Formula; Symmetry; System; Functional; Remark; Result
NH4AgWO4; I-4, tetragonal; -; ML-HSE06; -; electronic dielectric constant 3.08
ordered Mg0.5CdHg0.5BeTe3; Cm, monoclinic; -; ML-HSE06; -; electronic dielectric constant 7.23
Sr2InSbS5; Cmc2_1, orthorhombic; -; ML-r²SCAN+rVV10; -; estimated energy band gap 1.46 eV
TiTe2–1L Sb2Te3 interface; -; -; ML-r²SCAN+rVV10 with HSE06 band edges; this method failed a lab check; electron Schottky barrier 0.39 eV
Ir; Fm-3m; dilute Y solute; ML-r2SCAN; -; E_sol relative to the pure solute element -0.72 eV
Ba(110) on TiO2(100) (rutile structure); -; -; ML-r²SCAN+rVV10; this method failed a lab check; W_sep 1.59 J/m^2
La12Ga5Sn; Immm, orthorhombic; -; ML-r2SCAN; -; shear modulus 19.4 GPa
Ta2AlIr5; Pbam, orthorhombic; -; ML-r2SCAN; -; E_form -0.75 eV per atom
VAg4Sn4Te8Se4; P4_132, cubic; neutral point defect v_Ag, silver chemical potential at its upper limit; ML-r²SCAN+rVV10; -; defect formation energy 0.66 eV
Fr2HfTe3O12; R-3m, rhombohedral; -; ML-r2SCAN; -; bulk modulus B_0 122 GPa
Pd impurity in Al at T = 900 K; -; -; ML-r2SCAN; -; free energy of solute segregation to grain boundaries -0.36 eV
(110)-oriented Li4Sc3Ti3O12Br surface; P-43n, cubic; from the bulk band edges; ML-r2SCAN; -; ionisation energy 7.07 eV
V3Mo2Au; P4/mmm, tetragonal; -; ML-r2SCAN; -; bulk modulus B_0 196 GPa
GeSc2Se; R-3m, rhombohedral; -; ML-r²SCAN+rVV10; -; estimated energy band gap 0.00 eV
Sr; P6_3/mmc, hexagonal; isolated Fe impurity; ML-r2SCAN; -; E_sol relative to the pure solute element 1.64 eV
ordered K0.5Na0.5TaO3; P4/mmm, tetragonal; neutral point defect V_O, oxygen chemical potential at its upper limit; ML-r2SCAN; -; defect formation energy 5.81 eV